Output of a DFT surrogate for materials that may not exist (not first-principles results):

Compound & Space group & Method & Remark & Result \\
\hline
Hf$_{0.8}$Al$_{0.2}$O$_{1.9}$ deposited on 1L-WSe$_2$ & - & ML-r2SCAN with hybrid band edges & a learned potential made the glass; this method failed a lab check & conduction-band offset ΔE$_c$ (insulator relative to the semiconductor) 1.55 eV \\
GeMgRh & #139 & ML-DFT-r2SCAN & - & bulk modulus B 105 GPa \\
melt-quenched amorphous In$_{0.13}$Ge$_{0.32}$Se$_{0.55}$ & - & ML-DFT-r2SCAN & a learned potential made the glass & dielectric constant κ (static) 19.7 \\
K-doped Ir at 400 K & - & ML-DFT-r2SCAN & - & Gibbs free energy of grain boundary segregation -2.13 eV \\
BCsS$_4$Th & #11 & ML-r2SCAN and r2SCAN+rVV10 & - & static ε$_r$ 11.4 \\
Mg(0001) contact to 1L-GaS & - & ML-r2SCAN+rVV10 & - & unrelaxed W$_{sep}$ 0.21 J/m^2 \\
CdF$_4$Na$_4$O & #84 & ML-DFT-HSE06 & - & high-frequency dielectric constant 2.26 \\
K0.5Na0.5TaO3/La0.5Bi0.5Al0.25Sc0.75O3 on Ca0.5Pb0.5SnO3(001) & - & an ML model of a dielectric-dependent hybrid with spin–orbit coupling & this method failed a lab check & valence-band offset (first layer minus the second layer) -0.86 eV \\